Surrogate-model predictions

Task: estimate the estimated r2SCAN+rVV10 result for cubic TiRu (110)/orthorhombic CaTi2O4 (021).
Answer: ideal work of separation (W_sep) 3.68 J m⁻²

Task: estimate the estimated r2SCAN+rVV10 result for monoclinic ZrTe3 (10-1)/tetragonal AgAlTe2 (101) (remark: this method failed a lab check: work of separation).
Answer: ideal work of separation (W_sep) 0.41 J m⁻²

Q: What does estimated r2SCAN+rVV10 give for cubic ErMg (100)/hexagonal GaN (10-10) (remark: this method failed a lab check: work of separation)?
A: The ideal work of separation (W_sep) is 3.03 J m⁻².

Task: estimate the estimated r2SCAN+rVV10 result for hexagonal Ta5N6 (0001)/rhombohedral Ga2O3 (10-11) (remark: this method failed a lab check: work of separation).
Answer: ideal work of separation (W_sep) 3.41 J m⁻²

Task: estimate the estimated r2SCAN+rVV10 result for cubic NbFeSb (110)/orthorhombic BeAl2O4 (100).
Answer: ideal work of separation (W_sep) 1.41 J m⁻²

Q: What does estimated r2SCAN+rVV10 give for hexagonal Lu (10-10)/hexagonal La (0001)?
A: The ideal work of separation (W_sep) is 2.14 J m⁻².

Task: estimate the estimated r2SCAN+rVV10 result for tetragonal Hf2Si (101)/rhombohedral Ba2NF (10-14) (remark: this method failed a lab check: work of separation).
Answer: ideal work of separation (W_sep) 1.58 J m⁻²

Q: What does estimated r2SCAN+rVV10 give for Ce(111) on Ta2C(01−11) (anti-CdI2 structure) (remark: this method has passed no lab check, and failed one on pairs that react)?
A: The separation work is 3.15 J m⁻².